Surrogate-model predictions

With estimated r2SCAN+rVV10, we obtain for KH (110) [Fm-3m] covered by LaMg (110) [Pm-3m] (remark: this method failed a lab check: work of separation) an interfacial work of separation of 0.88 J/m^2. With estimated r2SCAN+rVV10, we obtain for La₂BiO₂ (103) [I4/mmm] covered by Pd (100) [Fm-3m] an interfacial work of separation of 2.31 J/m^2. Calculations on P63/mcm Hf5Ge3(10-10) on Fm-3m VH2(111) with estimated r2SCAN+rVV10 yield an interfacial work of separation of 3.29 J/m^2. Calculations on BiOI (001) [P4/nmm] covered by MgBr₂ (0001) [P-3m1] with estimated r2SCAN+rVV10 yield an interfacial work of separation of 0.16 J/m^2. Calculations on Pd (111) [Fm-3m] covered by NdZn (110) [Pm-3m] with estimated r2SCAN+rVV10 yield an interfacial work of separation of 3.81 J/m^2. Calculations on Hf (10-10) [P6₃/mmc] covered by Ta₂Si (101) [I4/mcm] with estimated r2SCAN+rVV10 yield an interfacial work of separation of 4.05 J/m^2. Calculations on Pm-3m ScPt3(100) on Im-3m Nb(111) with estimated r2SCAN+rVV10 yield an interfacial work of separation of 4.62 J/m^2. With estimated r2SCAN+rVV10, we obtain for Fm-3m ThN(100) on Fm-3m InTe(111) an interfacial work of separation of 1.71 J/m^2.